# Properties predicted by machine learning for materials that may not exist

ML-RPBE run on Cu3Sn3BPd6Ru6(102) surface (P2/m) finished: adsorption energy of CO by RPBE = -1.73 eV
ML-RPBE run on Ga3Fe8Ge6B(102) surface (I4/mcm) finished: adsorption energy of S by RPBE = -1.30 eV
an ML model of the study of adsorption in HSE06 (starting from r2SCAN's structures) run on Zr4Ti12N19(113) surface (Pmma) finished: adsorption energy of S by HSE06 = -1.27 eV
ML-RPBE run on Y2AlCr2Br15(10-110) surface (R-3c) finished: adsorption energy of OH by RPBE = 0.71 eV